# Learned estimates of DFT results (not simulated directly)

Calculations on rhombohedral IrSrH (No. 160) with ML-r2SCAN + spin-orbit coupling yield a conduction-band spin splitting of 45.5 meV.
Calculations on a CaI2(0001)/benitoite-type BaTiGe3O9(11-20) stack with ML-r2SCAN+rVV10 with HSE06 band edges yield a CBO (CaI2 relative to BaTiGe3O9) of 1.41 eV.